All results below come from a machine-learned surrogate that estimates what the named method would give; none is a calculation or measurement. Some random noise has been added.

Estimated relaxed interfacial work of separation for the Nb(110)/CrB-type NbB(111) junction incorporating an amount of O equivalent to 0.44 ML (remark: this method has passed no lab check, and failed one on pairs that react) (estimated r2SCAN+rVV10): about 3.9 J/m².
If estimated HSE06 is used for Au at a site normally held by Ga next to one Re atom in place of a host Ga atom in Ga2O3, the resulting pair binding energy (energy of the isolated neutral defects minus that of the neutral pair) is 1.03 eV.
The neutral-pair binding energy (positive when the pair is more stable than its separate neutral parts) that estimated HSE06 assigns to a complex of substitutional Sn on the W site and one Cl atom in an interstitial position at nearest-neighbour separation in WSe2 (P63/mmc) is 0.16 eV.
Entry for Ge containing one W atom in an interstitial position attached to a vacancy with two Zn on neighbouring lattice sites: estimated HSE06 sequential binding energy (energy with which the preformed neutral cluster holds one further neutral interstitial) = 2.28 eV.
For the Zr interstitial located at the SiGe(001)/IrO2 boundary (remark: an idealized interface), the interfacial segregation energy (energy at the preferred interface site, taking the semiconductor interior as zero) at the estimated r2SCAN level of theory is -3.06 eV.
Density functional theory with estimated r2SCAN puts the dopant segregation energy for one W atom in an interstitial position at the BaSi6/Si(001) interface (remark: an idealized interface) at -1.3 eV.
Within estimated r2SCAN, the segregation energy (best interface site versus semiconductor bulk, negative values favour pile-up) for the Re2P (relaxed from COD 9009204)/Si(001) interface with Zn on the Si sublattice (remark: an idealized interface) comes to -1.8 eV.
In estimated HSE06, the binding energy (energy released when two neutral defects form a neutral pair) associated with one Na atom in place of a host Cu atom as a nearest neighbour of S at a site normally held by O in cuprite Cu2O is -0.13 eV.
Within estimated HSE06, the total vacancy-dopant binding energy for a vacancy decorated with two B and two In on adjacent substitutional sites in Ge (Fd-3m) (remark: all defects neutral) comes to 1.9 eV.
Modelling a vacancy decorated with three Mg on adjacent substitutional sites in Ge after capturing an interstitial Ni atom with estimated HSE06, one finds that the interstitial detachment energy (cost of moving the added interstitial far from the cluster, all species neutral) is about 1.4 eV.
For the neutral-pair binding energy (positive when the pair is more stable than its separate neutral parts) of the Nb-on-Y substitution immediately neighbouring an extra Al atom between lattice sites in bixbyite Y2O3, estimated HSE06 yields 0.30 eV.
The value we adopt for the estimated HSE06 neutral-state binding energy of the Mn interstitial next to an interstitial Mo atom in GaAs is 1.34 eV.
The estimated HSE06 pair binding energy (energy of the isolated neutral defects minus that of the neutral pair) for Si with one Cl atom in place of a host Si atom sitting right next to the W_Si substitutional defect is about 2.1 eV.
